Approximate values from a learned model for real and hypothetical materials.

InP/InGaAs (In fraction 0.875) heterojunction (substrate: GaAs0.5P0.5(001)) by ML-HSE06 with spin–orbit coupling (remark: this method failed a lab check) -> ΔEc (second layer relative to the first layer) -0.41 eV
La4MgRh in F-43m by ML-r²SCAN -> estimated VBM–CBM gap 0.00 eV